Fe4SiAs [P4/mmm] / ML-r2SCAN meta-GGA / energy of formation 0.0 eV per atom
Co0.63Fe0.28P0.09 metallic glass / ML-r2SCAN meta-GGA (remark: a learned potential made the glass) / formation energy 0.0 eV/atom
Sr4Pd3 [Immm] / ML-revTPSS / energy of formation -0.5 eV per atom
LaAl0.75Sc0.25O3/NaTa0.5Sb0.5O3 on K0.5Ag0.5Nb0.75Sb0.25O3(001) / an ML model of a dielectric-dependent hybrid + SOC (remark: this method failed a lab check) / electron barrier from the first layer into the second -1.4 eV
ML MoS2/Pt(110) interface / ML-r2SCAN+rVV10 / unrelaxed work of separation 1.7 J/m²
amorphous silicon aluminum oxynitride (Si0.55Al0.45O1.546N0.153) / ML-HSE06 hybrid DFT (remark: a learned potential made the glass) / predicted gap with tail states 4.9 eV
tetragonal Sr2Nb5O9(001) contact to tetragonal BaTe3(100) / ML-r2SCAN+rVV10 with HSE06 band edges (remark: this method failed a lab check) / electron barrier 0.4 eV
monolayer PtTe2 on ZrN(100) / ML-r2SCAN+rVV10 / unrelaxed work of separation 1.4 J/m²
BaIrAgGa2 [P4/mmm] / ML-HSE06 hybrid DFT / predicted band gap 0.0 eV
AlSiP3 [Pnma], Al and Si on each other's sites, charge: 0 / ML-r2SCAN meta-GGA / energy to exchange two nearby atoms 1.0 eV
BaIn6Bi4 [P-6m2] / ML-HSE06 hybrid DFT / predicted band gap 0.0 eV
LiGeTeSe [P21/c], temperature: 300 / ML-r2SCAN+rVV10 / mean lattice thermal conductivity with one isotope of each element at 300 K by the Boltzmann equation in r2SCAN 1.2 W/(m K)
NaGaBr3 [P21/m] / ML-r2SCAN+rVV10 / shear modulus 8 GPa
TmTiAsO6 [P312] / ML-r2SCAN meta-GGA / energy of formation -2.8 eV per atom
CaAcRh [Pnma], V_Ca (q = 0), Ca-rich conditions / ML-r2SCAN meta-GGA / defect formation energy 1.6 eV
a-Si0.78Zr0.22Ox / ML-r2SCAN meta-GGA (remark: a learned potential made the glass) / formation energy -3.0 eV/atom